This document contains no calculations or measurements, only machine-learned estimates of what each named method would give. Some random noise has been added.

System: a complex of a substitutional Mg impurity at the Be site and the W interstitial (Mg_Be–W_i) in wurtzite beryllia; functional: estimated HSE06; pairing energy (positive means attraction) for neutral pair from neutral constituents: 0.4 eV.
The estimated r²SCAN interface segregation energy for an interstitial niobium atom at the junction of AuZn (relaxed from COD 1510322) and Ge(001) (remark: an idealized interface) is -2.1 eV.
The estimated HSE06 result for the pairing energy (positive means attraction) for neutral pair from neutral constituents of a B interstitial defect paired with Bi at the Se position (B_i–Bi_Se) in 2H-WSe2 is 1.7 eV.
In estimated r²SCAN, the interface segregation energy associated with the Zr_i defect at the junction of ZrVSi and SiGe(110) (remark: an idealized interface) is about -4.1 eV.
Estimated r²SCAN+rVV10 work of separation (relaxed separated slabs minus the joined interface, per unit area, with the impurity on its preferred side) for the Pd(001)/bixbyite-structured Y2O3(110) interface after the addition of 0.20 ML of oxygen (remark: this method failed a lab check: a work of adhesion's change between two substrates): 1.9 J/m^2.
Estimated segregation energy per dopant atom for the sodium interstitial at the boundary between Ge(111) and a film of Au (remark: an idealized interface) (estimated r²SCAN): -0.6 eV.
In estimated r²SCAN, the segregation energy (final minus initial energy as the dopant leaves the semiconductor interior for the best interface site) associated with MoNi4 on Si(111) with the vanadium interstitial at the interface (remark: an idealized interface) is about -2.25 eV.
Estimated segregation energy (negative when the best interface site is more stable than a site inside the semiconductor) for one cobalt atom in an interstitial position at the boundary between SiGe(110) and a film of ErZn12 (remark: an idealized interface) (estimated r²SCAN): -1.27 eV.
Estimated r²SCAN relaxed work of adhesion for a layer of Cu(001) on a substrate of SiC(11-20) (4H type) with carbon at a dose of 8.4e14 cm^-2 sandwiched between them (remark: not checked against measurements): about 1.40 J/m^2.
The entry for the complex formed by an Au-for-Si substitution and a vanadium-for-Si substitution in zinc-blende Si0.5Ge0.5 (F-43m, ordered alloy phase) records the estimated HSE06 association energy (energy cost of separating the pair) for neutral pair from neutral constituents as 1.23 eV.
The estimated r²SCAN dopant segregation energy (best interface site relative to the semiconductor interior, negative if the interface is preferred) for an extra gold atom between lattice sites at the buried interface of Cd-covered Si(001) (remark: an idealized interface) is -2.7 eV.
The estimated r²SCAN value of the dopant segregation energy (best interface site relative to the semiconductor interior, negative if the interface is preferred) for a substitutional carbon atom at the ZrW2/Si(001) interface (remark: an idealized interface) is -0.88 eV.
